Output of a DFT surrogate for materials that may not exist:

Sb4S5 in P2_1, monoclinic by ML-DFT-r2SCAN → r2SCAN-calculated gap in the absence of spin-orbit effects 1.52 eV